Surrogate-model predictions

At the surrogate HSE06 level, N hopping between interstitial positions in 3C-silicon carbide in F-43m (q=-2) shows a migration barrier of 2.5 eV.